Within ML-r²SCAN with HSE06's shift, amorphous 79.5MgO–20.5La2O3 (mol%) (remark: a learned potential made the glass; this method failed a lab check) is found to have a predicted Tauc gap of 4.95 eV.
amorphous Ca0.78Hf0.22O0.548N0.448 was studied in ML-r²SCAN with HSE06's shift (remark: a learned potential made the glass; this method failed a lab check), where its predicted Tauc gap equals 2.95 eV.
Within ML-r²SCAN with HSE06's shift, amorphous Sn76Co15Si9 oxide (remark: a learned potential made the glass; this method failed a lab check) is found to have a predicted Tauc gap of 2.52 eV.
amorphous 75.7SiO2–16.2BaO–6.5Al2O3–1.6La2O3 (mol%) was studied in ML-r²SCAN with HSE06's shift (remark: a learned potential made the glass; this method failed a lab check), where its predicted Tauc gap equals 6.60 eV.
Within ML-r²SCAN with HSE06's shift, amorphous 80.2SiO2–19.8Y2O3 (mol%) (remark: a learned potential made the glass; this method failed a lab check) is found to have a predicted Tauc gap of 6.52 eV.
Within ML-r²SCAN with HSE06's shift, amorphous La0.65Hf0.35O0.622N0.702 (remark: a learned potential made the glass; this method failed a lab check) is found to have a predicted Tauc gap of 2.90 eV.
Within ML-r²SCAN with HSE06's shift, amorphous Ge28In16Se56 (remark: a learned potential made the glass; this method failed a lab check) is found to have a predicted Tauc gap of 1.05 eV.
Within ML-r²SCAN with HSE06's shift, amorphous Si13Ge13S50Se24 (remark: a learned potential made the glass; this method failed a lab check) is found to have a predicted Tauc gap of 2.17 eV.
Within ML-r²SCAN with HSE06's shift, amorphous In0.71B0.17Sr0.12O1.012N0.285 (remark: a learned potential made the glass; this method failed a lab check) is found to have a predicted Tauc gap of 2.27 eV.
Within ML-r²SCAN with HSE06's shift, amorphous As17Ge28Sb28Te27 (remark: a learned potential made the glass; this method failed a lab check) is found to have a predicted Tauc gap of 0.33 eV.
amorphous Ga28Sb10Se62 was studied in ML-r²SCAN with HSE06's shift (remark: a learned potential made the glass; this method failed a lab check), where its predicted Tauc gap equals 1.64 eV.
amorphous 56ZrO2–31HfO2–13BaO (mol%) was studied in ML-r²SCAN with HSE06's shift (remark: a learned potential made the glass; this method failed a lab check), where its predicted Tauc gap equals 5.25 eV.